These calculated values have been blurred a little, so none is exact

Within approximate HSE06, La on Hf's site next to Mg on Hf's site in monoclinic HfO2 in P21/c (remark: the host may rearrange around La_Hf–Mg_Hf(+2); the host may rearrange around La_Hf(+1); the host may rearrange around Mg_Hf(+1)) is found to have a pair binding energy (La_Hf(+1) + Mg_Hf(+1) → La_Hf–Mg_Hf(+2)) of 0.18 eV.

Cl on C's site next to interstitial C in 4H-SiC was studied in approximate HSE06 (remark: Cl_C–C_i(-1) has rearranged away from the named sites), where its defect-pair binding energy for Cl_C(0) + C_i(-1) → Cl_C–C_i(-1) equals 3.54 eV.

Within approximate HSE06, the first-neighbour pair formed by one Ti atom in place of a host Zr atom and the Ga-on-Zr substitution in baddeleyite (ZrO2) is found to have a charge-neutral pair binding energy of 0.19 eV.

Ca on Ga's site next to F on N's site in hexagonal GaN was studied in approximate HSE06, where its binding energy (positive if they attract) (Ca_Ga(-1) + F_N(+2) → Ca_Ga–F_N(+1)) equals 2.32 eV.

Within approximate HSE06, the 1NN complex of N substituting for O with an empty Al lattice site in α-Al2O3 in R-3c (remark: N_O–v_Al(+2) can rearrange into a lower defect; N_O–v_Al can rearrange into a lower defect; v_Al can rearrange into a lower defect) is found to have a binding energy for N_O(+2) + v_Al(0) → N_O–v_Al(+2) of 5.86 eV.

The first-neighbour pair formed by Mg substituting for Ga and the F_O substitutional defect in β-Ga2O3 was studied in approximate HSE06, where its binding energy at E_F = the host's own trapped hole's level equals 0.29 eV.

One Si atom in place of a host Al atom in the first coordination shell of the Be_Al substitutional defect in wurtzite AlN was studied in approximate HSE06, where its binding energy (positive if they attract) (Be_Al(-1) + Si_Al(+1) → Be_Al–Si_Al(0)) equals 1.19 eV.